Machine-learning estimates, not calculations

Compound & Symmetry & Case & Theory & Remark & (+3/+1) charge transition level above the VBM [eV] \\
\hline
monoclinic hafnium(IV) oxide & P2_1/c & Hf vacancy neighboring a N substitutional on O & surrogate DFT-HSE06 & shallow levels aren't counted & 1.93 \\